According to an ML model of a dielectric-dependent hybrid with spin–orbit coupling, β-In0.5Ga1.5O3/β-AlIn0.5Ga0.5O3 on β-Al1.5In0.5O3(001) (remark: this method failed a lab check) has an electron barrier from the first layer into the second of 0.5 eV. According to an ML model of a dielectric-dependent hybrid with spin–orbit coupling, SrHfO3/K0.5Na0.5SbO3 on KTaO3(001) (remark: this method failed a lab check) has an electron barrier from the first layer into the second of -4.0 eV. At the ML model of a dielectric-dependent hybrid with spin–orbit coupling level, LaGaO3/NaSbO3 on SrHf0.5Ge0.5O3(001) (remark: this method failed a lab check) shows an electron barrier from the first layer into the second of -3.3 eV. At the ML model of a dielectric-dependent hybrid with spin–orbit coupling level, Sr0.5Pb0.5SnO3/La0.5Y0.5Al0.25Sc0.75O3 on Sr0.5Pb0.5SnO3(001) (remark: this method failed a lab check) shows an electron barrier from the first layer into the second of 2.5 eV. At the ML model of a dielectric-dependent hybrid with spin–orbit coupling level, β-Al1.25In0.25Ga0.5O3/β-Al1.25In0.5Ga0.25O3 on β-Al1.5In0.25Ga0.25O3(001) (remark: this method failed a lab check) shows an electron barrier from the first layer into the second of -0.3 eV. According to an ML model of a dielectric-dependent hybrid with spin–orbit coupling, the interface of YScO$_3$ with BaTiO$_3$ on PbZr$_{0.5}$Ge$_{0.5}$O$_3$(001) (remark: this method failed a lab check) has an electron barrier from the first layer into the second of -3.1 eV. At the ML model of a dielectric-dependent hybrid with spin–orbit coupling level, the interface of Ba$_{0.5}$Pb$_{0.5}$Zr$_{0.5}$Sn$_{0.5}$O$_3$ with Ba$_{0.5}$Pb$_{0.5}$TiO$_3$ on CaZrO$_3$(001) (remark: this method failed a lab check) shows an electron barrier from the first layer into the second of -1.2 eV. At the ML model of a dielectric-dependent hybrid with spin–orbit coupling level, SrSnO3/LaGaO3 on LaAlO3(001) (remark: this method failed a lab check) shows an electron barrier from the first layer into the second of 1.4 eV. According to an ML model of a dielectric-dependent hybrid with spin–orbit coupling, the interface of β-AlIn$_{0.25}$Ga$_{0.75}$O$_3$ with β-Al$_{1.5}$In$_{0.25}$Ga$_{0.25}$O$_3$ on β-Al$_{0.5}$In$_{0.25}$Ga$_{1.25}$O$_3$(010) (remark: this method failed a lab check) has an electron barrier from the first layer into the second of 0.3 eV. At the ML model of a dielectric-dependent hybrid with spin–orbit coupling level, the interface of PbSnO$_3$ with CaHf$_{0.25}$Sn$_{0.75}$O$_3$ on BaSnO$_3$(001) (remark: this method failed a lab check) shows an electron barrier from the first layer into the second of 1.0 eV. According to an ML model of a dielectric-dependent hybrid with spin–orbit coupling, the interface of PbZr$_{0.5}$Sn$_{0.5}$O$_3$ with CaHfO$_3$ on GdScO$_3$(001) (remark: this method failed a lab check) has an electron barrier from the first layer into the second of 2.6 eV. According to an ML model of a dielectric-dependent hybrid with spin–orbit coupling, the interface of PbHfO$_3$ with BaTiO$_3$ on PbSnO$_3$(001) (remark: this method failed a lab check) has an electron barrier from the first layer into the second of -0.8 eV. At the ML model of a dielectric-dependent hybrid with spin–orbit coupling level, the interface of KTa$_{0.25}$Nb$_{0.75}$O$_3$ with La$_{0.5}$Bi$_{0.5}$InO$_3$ on KTaO$_3$(001) (remark: this method failed a lab check) shows an electron barrier from the first layer into the second of 1.7 eV. At the ML model of a dielectric-dependent hybrid with spin–orbit coupling level, the interface of CaSnO$_3$ with PbSnO$_3$ on SrSnO$_3$(001) (remark: this method failed a lab check) shows an electron barrier from the first layer into the second of -0.3 eV. At the ML model of a dielectric-dependent hybrid with spin–orbit coupling level, the interface of BiScO$_3$ with SrSnO$_3$ on CaZr$_{0.5}$Ge$_{0.5}$O$_3$(001) (remark: this method failed a lab check) shows an electron barrier from the first layer into the second of -0.5 eV. According to an ML model of a dielectric-dependent hybrid with spin–orbit coupling, KTa0.25Sb0.75O3/K0.5Na0.5TaO3 on SrTiO3(001) (remark: this method failed a lab check) has an electron barrier from the first layer into the second of 0.9 eV. According to an ML model of a dielectric-dependent hybrid with spin–orbit coupling, the interface of LaGa$_{0.75}$Lu$_{0.25}$O$_3$ with BaSn$_{0.5}$Ge$_{0.5}$O$_3$ on SrTiO$_3$(001) (remark: this method failed a lab check) has an electron barrier from the first layer into the second of -4.0 eV. At the ML model of a dielectric-dependent hybrid with spin–orbit coupling level, the interface of β-Al$_{1.5}$In$_{0.25}$Ga$_{0.25}$O$_3$ with β-AlGaO$_3$ on β-Al$_{0.25}$In$_{0.25}$Ga$_{1.5}$O$_3$(−201) (remark: this method failed a lab check) shows an electron barrier from the first layer into the second of -0.2 eV. At the ML model of a dielectric-dependent hybrid with spin–orbit coupling level, the interface of SrZr$_{0.5}$Ti$_{0.5}$O$_3$ with Ba$_{0.5}$Ca$_{0.5}$TiO$_3$ on PrScO$_3$(001) (remark: this method failed a lab check) shows an electron barrier from the first layer into the second of -0.8 eV. At the ML model of a dielectric-dependent hybrid with spin–orbit coupling level, the interface of β-Al$_{1.5}$Ga$_{0.5}$O$_3$ with β-AlGaO$_3$ on β-AlIn$_{0.25}$Ga$_{0.75}$O$_3$(−201) (remark: this method failed a lab check) shows an electron barrier from the first layer into the second of -0.4 eV. At the ML model of a dielectric-dependent hybrid with spin–orbit coupling level, the interface of LaGaO$_3$ with SrSn$_{0.5}$Ti$_{0.5}$O$_3$ on SrGeO$_3$(001) (remark: this method failed a lab check) shows an electron barrier from the first layer into the second of -0.6 eV. According to an ML model of a dielectric-dependent hybrid with spin–orbit coupling, the interface of La$_{0.5}$Y$_{0.5}$InO$_3$ with Ba$_{0.5}$Sr$_{0.5}$Sn$_{0.75}$Ge$_{0.25}$O$_3$ on Ba$_{0.5}$Pb$_{0.5}$SnO$_3$(001) (remark: this method failed a lab check) has an electron barrier from the first layer into the second of -2.3 eV. According to an ML model of a dielectric-dependent hybrid with spin–orbit coupling, SrGeO3/KNbO3 on K0.5Ag0.5Ta0.25Sb0.75O3(001) (remark: this method failed a lab check) has an electron barrier from the first layer into the second of 0.6 eV. At the ML model of a dielectric-dependent hybrid with spin–orbit coupling level, the interface of β-In$_{0.5}$Y$_{1.5}$O$_3$ with β-Al$_{1.25}$Ga$_{0.75}$O$_3$ on β-Al$_{0.75}$Ga$_{1.25}$O$_3$(010) (remark: this method failed a lab check) shows an electron barrier from the first layer into the second of 0.3 eV. According to an ML model of a dielectric-dependent hybrid with spin–orbit coupling, the interface of KTa$_{0.25}$Nb$_{0.75}$O$_3$ with LaAl$_{0.5}$Y$_{0.5}$O$_3$ on SrTiO$_3$(001) (remark: this method failed a lab check) has an electron barrier from the first layer into the second of 3.7 eV. At the ML model of a dielectric-dependent hybrid with spin–orbit coupling level, Ba0.5Pb0.5HfO3/KNbO3 on KTaO3(001) (remark: this method failed a lab check) shows an electron barrier from the first layer into the second of -1.5 eV. According to an ML model of a dielectric-dependent hybrid with spin–orbit coupling, the interface of AgNbO$_3$ with LaGa$_{0.5}$Sc$_{0.5}$O$_3$ on KTaO$_3$(001) (remark: this method failed a lab check) has an electron barrier from the first layer into the second of 3.5 eV. According to an ML model of a dielectric-dependent hybrid with spin–orbit coupling, Ba0.5Sr0.5ZrO3/LaGa0.5In0.5O3 on Sr0.5Pb0.5SnO3(001) (remark: this method failed a lab check) has an electron barrier from the first layer into the second of 0.1 eV. According to an ML model of a dielectric-dependent hybrid with spin–orbit coupling, the interface of Sr$_{0.5}$Ca$_{0.5}$TiO$_3$ with PbZrO$_3$ on La$_{0.5}$Y$_{0.5}$AlO$_3$(001) (remark: this method failed a lab check) has an electron barrier from the first layer into the second of 0.4 eV. According to an ML model of a dielectric-dependent hybrid with spin–orbit coupling, the interface of BaZr$_{0.25}$Ti$_{0.75}$O$_3$ with SrZr$_{0.75}$Hf$_{0.25}$O$_3$ on SrTiO$_3$(001) (remark: this method failed a lab check) has an electron barrier from the first layer into the second of 2.0 eV. At the ML model of a dielectric-dependent hybrid with spin–orbit coupling level, the interface of YInO$_3$ with Ba$_{0.5}$Ca$_{0.5}$SnO$_3$ on SrTiO$_3$(001) (remark: this method failed a lab check) shows an electron barrier from the first layer into the second of -1.5 eV. According to an ML model of a dielectric-dependent hybrid with spin–orbit coupling, β-Al0.25In0.5Ga1.25O3/β-Ga2O3 on β-Al1.25In0.25Ga0.5O3(−201) (remark: this method failed a lab check) has an electron barrier from the first layer into the second of 0.1 eV.